A fitted model's guesses (not simulated directly).

With ML-r2SCAN+rVV10 shifted to the HSE06 gap, we obtain for H₂₃C₂₃I₃N₄O₉ (C2/c, No. 15) a direct-transition absorption coefficient α(589 nm) of 0.0 per μm.
Calculations on Mg₂Ag₃Cu₃ (R32, No. 155) with ML-r2SCAN meta-GGA yield a lightness (L*) of 91.1.
With ML-r2SCAN+rVV10, we obtain for Rb₂CuCe₂S₆ (C2/m, No. 12) a predicted SOC-corrected band gap of 0.58 eV.
Calculations on CrOsGa₃ (Pm3̄m, No. 221) with ML-r2SCAN meta-GGA yield a real part of the dielectric constant at a wavelength of 633 nm of 2.7.